Pt3Si (Cmcm) | ML-r²SCAN | mean sound speed 2.0 km/s
Ga2Er3 (I4/mcm) | ML-r²SCAN | mean sound speed 2.5 km/s
CoHf3Te (P-43m) | ML-r²SCAN | mean sound speed 2.5 km/s
Sc4Ga4IrOsPt6 (P3m1) | ML-r²SCAN | mean sound speed 2.6 km/s
Zn2H3CuN4 (P21/c) | ML-r²SCAN+rVV10 | mean sound speed 2.7 km/s
NiAlO4 (I41md) | ML-r²SCAN+U | mean sound speed 5.5 km/s
CuPTe3 (P42/mnm) | ML-r²SCAN | mean sound speed 1.5 km/s
InTa6W (P4/mmm) | ML-r²SCAN | mean sound speed 2.4 km/s
ErB3F12 (P6_3/m) | ML-r²SCAN | mean sound speed 2.4 km/s
GaCu2Te2S (Cc) | ML-r²SCAN+rVV10 | mean sound speed 2.2 km/s
Cd2Ag2O5 (Pna21) | ML-r²SCAN | mean sound speed 2.3 km/s
AuCoSc2 (P4/mmm) | ML-r²SCAN | mean sound speed 2.8 km/s
Fe(CrO)2(PO4)2 (P21/c) | ML-r²SCAN+U | mean sound speed 4.7 km/s
La2Tc3Ge5Rh10 (Imm2) | ML-r²SCAN | mean sound speed 3.1 km/s
AuIr4Mn (F-43m) | ML-r²SCAN | mean sound speed 2.7 km/s
InNi2Mg4B6 (P2/m) | ML-r²SCAN | mean sound speed 4.6 km/s